Learned estimates of DFT results for known or invented materials:

## CaCo2Si2 (I4/mmm)
ML-r2SCAN, quasi-harmonic to first order results
r²SCAN orientation-averaged coefficient of linear thermal expansion at 300 K: 10 ppm/°C